* SrRhO4 (Pnma): ML-r2SCAN+rVV10 formation energy -1.50 eV/atom
* Pb₃Ta gate electrode on a-Al₂O₃: ML-r2SCAN meta-GGA (remark: a learned potential made the glass; this method failed a lab check) effective work function 4.17 eV
* boron monosulfide (R3̄m), phosphorus incorporated on the sulfur sublattice (P_S): ML-HSE06 hybrid DFT (remark: further charges may be stable) transition level above valence band (0/-1) 0.77 eV
* Sn₂Na₃ (R3̄c): ML-r2SCAN meta-GGA plasma frequency 2.46 eV
* amorphous GeSiAsSe (atomic ratio Ge:Si:As:Se = 15:10:4:71): an ML model of a learned potential density 3.65 g/cm³
* Tl₃Nb₂Li₃S₈ (C2), interstitial thallium diffusion, ion charge: 1, path: the easiest: ML-r2SCAN+rVV10 on a learned potential's paths migration barrier 0.25 eV
* TaHfGe (P4/nmm), neutral tantalum vacancy (V_Ta), in the tantalum-rich limit: ML-r2SCAN meta-GGA formation energy 2.58 eV
* NaTaO₃ (120) (orthorhombic perovskite type) with an AgMg (110) overlayer: ML-r2SCAN+rVV10 (remark: this method failed a lab check) work of separation 0.82 J/m²
* ZnO (101̄0) (wurtzite type) with an Os (0001) overlayer: ML-r2SCAN+rVV10 (remark: this method failed a lab check) work of separation 1.87 J/m²
* arsenic (R3̄m), dilute limit of Ir doping: ML-r2SCAN+rVV10 heat of solution from its element 0.51 eV
* GaAs₀.₇₅P₀.₂₅/MgSe heterostructure on InAs₀.₃₁₂₅P₀.₆₈₇₅(110): ML-HSE06+SOC (remark: this method failed a lab check) electron barrier from the first layer into the second 0.96 eV
* In₀.₃₁₂₅Al₀.₆₈₇₅As₀.₅P₀.₅/Hg₀.₃₁₂₅Zn₀.₆₈₇₅S heterostructure on AlAs₀.₇₅P₀.₂₅(110): ML-HSE06+SOC (remark: this method failed a lab check) electron barrier from the first layer into the second -0.60 eV
* film of Nb₃Rh on SiGe (110): ML-r2SCAN meta-GGA interface energy 0.21 J/m²
* Gd₆Mg₂SbIrRu₂O₁₈ (Cm): ML-r2SCAN+U electron effective mass 8.9 m_e
* Zn₄S₃Cl₂ (Pmn2₁): ML-r2SCAN+rVV10 electron effective mass 0.29 m_e
* AlN (112̄0) (wurtzite type) with an Ag (001) overlayer: ML-r2SCAN+rVV10 with HSE06 band edges electron barrier 2.97 eV